Task: estimate the ML-DFT (r2SCAN) result for SrPdGe2 (R-3m).
Answer: ε2 at 0.75 eV excluding the intraband (Drude) term 15.4

Q: What does ML-DFT (r2SCAN) give for ZnIrBa2 (Amm2)?
A: The ε2 at 0.75 eV excluding the intraband (Drude) term is 19.0.

Q: What does ML-DFT (r2SCAN) give for Rh2CuY3Ca2 (P4/m)?
A: The ε2 at 0.75 eV excluding the intraband (Drude) term is 45.9.

Q: What does ML-DFT (r2SCAN) give for Ni9Ca3SiB2 (P-3m1)?
A: The ε2 at 0.75 eV excluding the intraband (Drude) term is 53.